If I recall correctly, Ta6Tl2Se6 has an ML-estimated mean atomic volume of 22.9 Å³.
The ML-estimated band gap energy of Ga1.65Cu0.31Se2.69 is 1.97 eV.
So the ML-estimated volume per atom of RbLa5Al2H16O19 is 10.2 Å³.
Worth remembering: R3m Mo0.24Fe0.76Te2 has an ML-estimated lattice constant c of 11.24 Å.
Answer: the room-temperature ML-estimated fundamental band gap of RbRhO2 is 2.35 electron-volts.
MoAs's room-temperature ML-estimated compression modulus is 186 GPa.
ML-estimated work function of PtCo2 at 300 K: 4.91 eV
We take the ML-estimated band-gap energy of NaCr5Se8 to be 1.09 eV.